At the ML model of a dielectric-dependent hybrid + SOC level, the interface of PbZr₀.₇₅Hf₀.₂₅O₃ with BaSnO₃, (001) orientation, at the in-plane lattice constant of LaInO₃ (remark: this method failed a lab check) shows a valence band discontinuity ΔEv (positive if higher in PbZr₀.₇₅Hf₀.₂₅O₃) of 1.24 eV. According to ML-r²SCAN, the (001) facet of Re₆Ba₇O₁₉ (space group C2/m) (from the bulk band edges) has an ionization energy of 1.99 eV.